Na(SnH4ON2)F·H2O [C2] | ML-r2SCAN and r2SCAN+rVV10 | static k value 5.2
Na2MgRuH6 [Fm-3m], Ru vacancy (V_Ru) | ML-r2SCAN with HSE06 band edges (remark: further charges may be stable) | (+/0) level relative to the valence band maximum 2.6 eV
Na2Y2B2TeO10 [P21/c], migration of the Na interstitial, ion charge: 1, path: the easiest | ML-r2SCAN on a learned potential's paths | diffusion energy barrier 0.2 eV
NiSb2 in contact with Ga2AsSb(001) | ML-r2SCAN with HSE06 band edges (remark: this method failed a lab check) | barrier height ΦBn 0.3 eV